Surrogate-model predictions

| formula | symmetry | system | functional | result |
|---|---|---|---|---|
| c-silicon | - | B–Mg complex (B_Si–Mg_Si) | surrogate hybrid DFT (HSE06) | pair binding energy (positive if bound) for EF at midgap 0.34 eV |
| 2H-aluminum nitride | - | C–N complex (C_N–N_i) | surrogate hybrid DFT (HSE06) | pair binding energy (positive if bound) for (C_N–N_i)^••• from C_N^• + N_i^•• 3.07 eV |
| 3C-silicon carbide | #216 | La–O complex (La_C–O_C) | estimated hybrid DFT (HSE06) | pair binding energy (positive if bound) for (La_C–O_C)^•• from La_C^× + O_C^•• 1.23 eV |
| rhombohedral perovskite LAO | - | Li–Zn complex (Li_Al–Zn_La) | ML-hybrid DFT (HSE06) | pair binding energy (positive if bound) for neutral pair from neutral constituents 1.07 eV |
| wurtzite gallium nitride | - | Br–P complex (Br_N–P_N) | surrogate hybrid DFT (HSE06) | pair binding energy (positive if bound) for (Br_N–P_N)^× from Br_N^× + P_N^× 0.13 eV |
| cubic cadmium telluride | - | Cl–Ta complex (Cl_Te–Ta_Cd) | ML-predicted hybrid DFT (HSE06) | pair binding energy (positive if bound) for (Cl_Te–Ta_Cd)^•• from Cl_Te^• + Ta_Cd^• -0.2 eV |
| cubic aluminum arsenide | - | C–Mn complex (C_i–Mn_i) | ML-hybrid DFT (HSE06) | pair binding energy (positive if bound) for EF at the VBM 0.18 eV |
| monoclinic ZrO2 | P21/c | As on O's site next to W on Zr's site | ML-predicted hybrid DFT (HSE06) | pair binding energy (positive if bound) for (As_O–W_Zr)^••••••• from As_O^••••• + W_Zr^•• -1.3 eV |
| sinoite (disilicon dinitride oxide) | - | In–Te complex (In_Si–Te_N) | estimated hybrid DFT (HSE06) | pair binding energy (positive if bound) for EF at the VBM 1.97 eV |
| cubic Y2O3 | Ia-3 | Zn on Y's site next to a vacancy of Y | ML-hybrid DFT (HSE06) | pair binding energy (positive if bound) for (Zn_Y–V_Y)′′′′ from Zn_Y′ + V_Y′′′ -0.44 eV |
| bixbyite indium(III) oxide | - | Ti–Ti complex (Ti_In–Ti_In) | estimated hybrid DFT (HSE06) | pair binding energy (positive if bound) for neutral pair from neutral constituents -0.25 eV |
| rutile tin dioxide | - | Si–Mn complex (Si_Sn–Mn_i) | estimated hybrid DFT (HSE06) | pair binding energy (positive if bound) for EF at midgap 0.95 eV |
| wurtzite ZnO | P63mc | S on O's site next to interstitial F | ML-predicted hybrid DFT (HSE06) | pair binding energy (positive if bound) for neutral pair from neutral constituents 0.41 eV |
| tetragonal STO | - | La–Cu complex (La_Ti–Cu_i) | ML-hybrid DFT (HSE06) | pair binding energy (positive if bound) for (La_Ti–Cu_i)^••• from La_Ti^• + Cu_i^•• 0.04 eV |
| α-Al2O3 | R-3c | B on Al's site next to interstitial H | ML-estimated hybrid DFT (HSE06) | pair binding energy (positive if bound) for neutral pair from neutral constituents 1.06 eV |
| carbon | #227 | Be–Cr complex (Be_i–Cr_i) | ML-predicted hybrid DFT (HSE06) | pair binding energy (positive if bound) for (Be_i–Cr_i)^× from Be_i^× + Cr_i^× 2.34 eV |